Q: What does ML-r²SCAN+rVV10 with HSE06 band edges give for a W(110) (Pm-3n)/NiSi3P4(100) (I-42m) stack (remark: this method failed a lab check)?
A: The φ_Bn is 0.47 eV.

Task: estimate the ML-r²SCAN+rVV10 with HSE06 band edges result for a Ga(111) (Cmce)/YAlO3(110) (Pnma) stack, coincidence cell 3 (remark: this method failed a lab check).
Answer: φ_Bn 2.86 eV

Q: What does ML-r²SCAN+rVV10 with HSE06 band edges give for an Ac(110) (Fm-3m)/YF3(010) (Pnma) stack (remark: this method failed a lab check)?
A: The φ_Bn is 2.20 eV.

Q: What does ML-r²SCAN+rVV10 with HSE06 band edges give for a Sn(110) (I4_1/amd)/MgTe(10-10) (P6_3mc) stack (remark: this method failed a lab check)?
A: The φ_Bn is 1.82 eV.